# Neural-network predictions for real and hypothetical materials (not calculations)

ML-hybrid DFT (HSE06) predicts that H on O's site in BaGeTeO6 [P-6c2] (remark: further charges may be stable) has a charge-state transition level (0/1−) referenced to the VBM of 3.80 eV.

ML-r2SCANh gives ScSb3O6 [R-3c] a clamped-ion dielectric permittivity ε(∞) of 4.47.

ML-DFT (r2SCAN) predicts that LaSr4Co [Imm2] has a shear modulus of 9.2 GPa.

an ML model of a dielectric-dependent hybrid + SOC predicts that the CaSnO3/NaNbO3 interface on CaTiO3(001) (remark: this method failed a lab check) has a barrier height for electrons going from the first layer to the second layer of -1.30 eV.

ML-DFT (r2SCAN) predicts that the (11-3) surface of Sr3CaPd [C2/m] has an electron work function of 2.66 eV.

ML-r2SCAN+rVV10 gives P63/mmc GaS(0001) on Pnma NiGe(001) (remark: this method failed a lab check) a separation work of 0.40 J/m2.

ML-DFT (r2SCAN) gives Sr2Cu2US5 [C2/m] (remark: without LO-TO splitting) a maximum zone-center phonon frequency (no LO-TO splitting) of 327 cm-1.

ML-r2SCAN+U predicts that the (001) surface of PbVO(PO4) [P-1] (from the bulk band edges) has an IP of 4.73 eV.

ML-DFT (r2SCAN) gives Li2BiAlS4 [Pmn2_1] an ε_s of 13.0.

ML-hybrid DFT (HSE06) gives the (10-10) surface of bismuth sulfide (Bi2S3) [P-31c] (from the bulk band edges) an IP of 5.79 eV.

ML-DFT-PBEsol predicts that Sr4Na3As3I2 [R3m] has a bulk modulus K of 27.9 GPa.

ML-r2SCAN+rVV10 predicts that the BaF2(111)/Ge(100) interface (remark: this method failed a lab check) has a separation work of 0.48 J/m2.

ML-r2SCAN on a learned potential's paths gives Pb vacancy hopping in Pb4TiGe3O12 [R3m] (ion charge: 3, path: the easiest) an E_mig of 2.95 eV.

ML-r2SCAN+rVV10 with HSE06 band edges predicts that AuSn(10-10) on a MgO(100) substrate (remark: this method failed a lab check) has an electron injection barrier of 3.90 eV.

ML-r2SCAN+rVV10 predicts that Ag21Te5Sb58Si16 glass (remark: a learned potential made the glass) has a density of 6.43 g cm⁻³.

ML-DFT (r2SCAN) predicts that amorphous Cr44W23P26Ge7 (remark: a learned potential made the glass) has a formation energy of 0.03 eV atom⁻¹.

ML-r2SCAN+rVV10 gives YSb [Fm-3m] an average linear thermal expansivity at T = 300 K of 9.7 ppm/K.

an ML model of a dielectric-dependent hybrid + SOC predicts that the β-Al0.5In0.25Ga1.25O3/β-Al0.5Ga1.5O3 interface on β-Al1.25Ga0.75O3(010) (remark: this method failed a lab check) has a barrier height for electrons going from the first layer to the second layer of 0.34 eV.

ML-r2SCAN+rVV10 with HSE06 band edges predicts that Cr(110) on ZnF2(100) (rutile structure) has an electron injection barrier of 1.39 eV.

ML-r2SCAN+rVV10 gives Al0.67B0.33O1.167N0.222 glass (remark: a learned potential made the glass) a Young modulus of 136 GPa.

ML-DFT (r2SCAN) gives Y3ZnSi11S10 [R3m] a shear modulus of 31.5 GPa.

ML-DFT (r2SCAN) predicts that 47P2O5–23.9Bi2O3–29.1SiO2 glass (mol%) (remark: a learned potential made the glass) has a DC dielectric constant of 9.8.

ML-r2SCAN+rVV10 with HSE06 band edges gives V_Mo in K2MoSeS2 [P-1] (remark: further charges may be stable) a charge-state transition level (0/1−) referenced to the VBM of 1.07 eV.

ML-r2SCAN+U and HSE06 predicts that Gd2MoW3O15 [Pca2_1] has an ε_s of 7.3.